crystal & method & valence offset (film less substrate) [eV] \\
\hline
K3Sb(0001) (P63/mmc)/GaAs(110) (F-43m) heterostructure & ML-r2SCAN+rVV10 with HSE06 band edges & 0.9 \\
HfO2(111) (Fm-3m)/Ba2CaWO6(001) (I4/m) heterostructure & ML-r2SCAN+rVV10 with HSE06 band edges & -0.1 \\
CaH2(001) (Pnma)/Bi2Te2S(0001) (R-3m) heterostructure & ML-r2SCAN+rVV10 with HSE06 band edges & 0.0 \\
Se(10-10) (P3121)/BaSnO3(110) (Pm-3m) heterostructure & ML-r2SCAN+rVV10 with HSE06 band edges & 2.1 \\
Fm-3m KF(100) on R-3m RbLaSe2(10-11) & ML-r2SCAN+rVV10 with HSE06 band edges & -3.0 \\
Fm-3m K2SnCl6(100) on Pmc21 ScAlN2(110) [wurtzite (10-10)], fit 2 & ML-r2SCAN+rVV10 with HSE06 band edges & -2.6 \\
GaP(100) (F-43m)/SrSi6N8(110) (Imm2) heterostructure & ML-r2SCAN+rVV10 with HSE06 band edges & 1.3 \\
Ca3VN3(001) (Cmcm)/SrSiO3(11-1) (C2/c) heterostructure & ML-r2SCAN+rVV10 with HSE06 band edges & 4.1 \\